Machine-learning estimates for known or invented materials (not first-principles results):

According to ML-r²SCAN+rVV10, C12H12N2O2S2 (P21/c) has a formation energy per atom of -0.13 eV per atom.
At the ML-HSE06 + SOC level, the junction between In0.1875Al0.5625Ga0.25N and AlN, coherently strained to (0001)-oriented GaN (remark: this method failed a lab check) shows a conduction band discontinuity ΔE_c (positive if higher in AlN) of 1.32 eV.
At the ML-HSE06 + SOC level, the junction between Si1−xGex (x = 0.6875) and ZnSe1−xTex (x = 0.25), coherently strained to (001)-oriented Ge (remark: this method failed a lab check) shows a valence band discontinuity ΔE_v (positive if higher in Si0.3125Ge0.6875) of 0.86 eV.
At the ML-DFT-r2SCAN level, Ag8 Hf2 Zn1 (C2/m) shows a plasma energy of 3.87 eV.
According to ML-DFT-r2SCAN, the (P_S + S_P) defect complex in barium tetrathiophosphate (Ba3P2S8) (P-4n2) (charge: 0) has an antisite pair formation energy (nearby sites) of 4.61 eV.
At the ML-r²SCAN+rVV10 with HSE06 band edges level, HfO2(100) [P42/nmc] covered by Pr2O2Se(0001) [P-3m1] (remark: 4f levels left out) shows a valence band discontinuity ΔE_v (positive if higher in Pr2O2Se) of 1.99 eV.
According to ML-r²SCAN with HSE06 band edges, a phosphorus-on-tin substitution (P_Sn) in hafnium nickel stannide (HfNiSn) (F-43m) (remark: further charges may be stable) has a (+1/0) level relative to the valence band maximum of 0.42 eV.
At the ML-r²SCAN with HSE06 band edges level, a missing molybdenum atom (V_Mo) in Mo1 N3 Sr1 (P1) (remark: further charges may be stable) shows a (+1/0) level relative to the valence band maximum of 1.30 eV.
According to ML-r²SCAN+rVV10, BL Bi2Te3 (remark: this method failed a lab check) has a work of adhesion of 0.301 J m⁻².
At the ML-HSE06 + SOC level, the junction between GaP and GaP, coherently strained to (001)-oriented GaAs (remark: this method failed a lab check) shows a valence band discontinuity ΔE_v (positive if higher in the first layer) of 0.00 eV.
According to ML-DFT-HSE06, an arsenic-on-germanium substitution (As_Ge) in dicalcium germanate (Ca2GeO4) (I4/mmm) (remark: further charges may be stable) has a (0/−1) level relative to the valence band maximum of 3.85 eV.
At the ML-r²SCAN with HSE06's shift level, non-crystalline B0.67Si0.22Ga0.11O1.61 (remark: a learned potential made the glass; this method failed a lab check) shows an estimated Tauc optical gap of 6.77 eV.
According to ML-r²SCAN+rVV10, amorphous Ta60Zr23Pb17 oxide (remark: a learned potential made the glass) has a Young's modulus E of 82 GPa.
At the ML-DFT-r2SCAN level, Bi1 Ni1 P1 (R32) shows a B_0 of 100 GPa.
At the ML-r²SCAN+rVV10 level, Rh2GeS5 (P2/m) shows a hole effective mass of 1.16 m0.
At the ML-r²SCAN+rVV10 level, non-crystalline La0.84Ti0.16O1.58 (remark: a learned potential made the glass) shows a formation energy of -3.67 eV per atom.
According to ML-r²SCAN+rVV10, Pm-3m TbMg(100) on R-3m CaCN2(01-12) (remark: this method failed a lab check) has an interfacial work of separation of 0.83 J m⁻².
According to ML-DFT-r2SCAN, a Pd7 Ta1(101) slab (P4/mmm) has a WF of 4.70 eV.
According to ML-r²SCAN+rVV10, B1 Mn2 Nb1 Se3 Ta2 (Cm) has a shear modulus of 52 GPa.
According to ML-r²SCAN+rVV10, non-crystalline Te0.54S0.25Ge0.21 (remark: a learned potential made the glass) has a Young's modulus E of 18.7 GPa.
According to ML-DFT-r2SCAN, Al2 B5 (C2/m) has a B_0 of 176 GPa.
According to ML-r²SCAN+rVV10, Pt3Sn(111) on WO3(−101) (monoclinic tungsten trioxide type) (remark: this method failed a lab check) has an interfacial work of separation of 0.49 J m⁻².
At the ML-DFT-r2SCAN level, TlSc8 (I4/mmm) shows a formation energy per atom of -0.06 eV per atom.
According to ML-r²SCAN and HSE06, caesium perchlorate (CsClO4) (P4/ncc) has a static k value of 5.11.
At the ML-r²SCAN+rVV10 level, Sb1 Sc2 Te2 (R-3m) shows an estimated band gap E_g of 0.00 eV.
At the ML-r²SCAN+rVV10 level, amorphous Si45Cu31Hf24 oxide (remark: a learned potential made the glass) shows a Young's modulus E of 82 GPa.
According to ML-DFT-r2SCAN, Hg3 Na4 S12 Si2 Zn3 (C2/c) has a formation energy per atom of -0.87 eV per atom.
According to ML-DFT-r2SCAN, Cs2 O4 Rb2 Ru1 (C2/m) has an isotope-pure κ_ph at T = 300 K, averaged over directions (BTE, r2SCAN) of 1.08 W m-1 K-1.
According to ML-r²SCAN+rVV10, amorphous Si57C43 oxide (remark: a learned potential made the glass) has a mass density (ρ) of 2.34 g/cm^3.
According to ML-r²SCAN with HSE06 band edges, a missing nitrogen atom (V_N) in N1 P1 Se3 Sr2 (Pnma) (growth conditions most conducive to defect formation) (remark: further charges may be stable) has a defect formation enthalpy with the Fermi energy at midgap of 1.55 eV.
According to ML-BEEF-vdW, on RPBE's structures, the (001) surface of MnGe2 (Pnma) has an O adsorption energy (BEEF-vdW) of -0.09 eV.
According to ML-DFT-HSE06, N2 O12 Ra3 Zr6 (P-3) has an estimated band gap E_g of 3.97 eV.